Estimated by a model fitted to DFT

| compound | symmetry | case | theory | migration barrier [eV] |
|---|---|---|---|---|
| cubic Sc2O3 | Ia-3 | interstitial palladium (Pd_i) diffusion, bixbyite, +2 charge state | ML-predicted HSE06 | 1.88 |